Approximate values from a learned model for known or invented materials (not simulated directly).

Calculations on C6H12PN3S (space group R3m) with ML-HSE06 yield a predicted band gap with spin-orbit coupling of 5.19 eV. With ML-r2SCAN+rVV10, we obtain for Sr2Zn2SiSb4S6 (space group P2) a predicted band gap with spin-orbit coupling of 0.70 eV.